Machine-learning estimates, not calculations

ML-predicted r2SCAN+rVV10 gives Mg(0001) [P6$_3$/mmc] on a W$_2$B(101) [I4/mcm] substrate a work of separation (WoS) of 2.8 J/m^2.
ML-predicted r2SCAN+rVV10 predicts that a Bi(0001)/rock salt-structured CaO(001) stack (remark: this method failed a lab check: a work of adhesion's change between two substrates) has an interfacial cleavage energy of 0.4 J/m^2.
ML-predicted r2SCAN+rVV10 gives P63/mmc AlTi4N3(0001) on Fm-3m LaSb(100) a work of separation (WoS) of 2.3 J/m^2.
ML-predicted r2SCAN+rVV10 predicts that TaRu(111) [P4/mmm] on a RuAl$_2$(111) [Fddd] substrate (remark: this method failed a lab check: work of separation) has a work of separation (WoS) of 4.2 J/m^2.